Properties predicted by machine learning for materials that may not exist.

At the ML-r²SCAN level, the triclinic CuMoO$_{4}$(11$\bar{1}$) surface (space group P$\bar{1}$) shows a surface energy of 0.50 J m-2.
According to ML-r2SCAN+rVV10, the orthorhombic Cs$_{2}$ZnSnO$_{4}$(012) surface (space group Fddd) has a surface energy of 0.51 J m-2.
According to ML-r2SCAN+rVV10, the hexagonal CsPd$_{3}$(10$\bar{1}$1) surface (space group P6$_{3}$/mmc) has a surface energy of 0.79 J m-2.
At the ML-r2SCAN+U+rVV10 level, the rhombohedral Zn$_{7}$Sn(O$_{2}$)$_{8}$(0001) surface (space group R$\bar{3}$) shows a surface energy of 0.88 J m-2.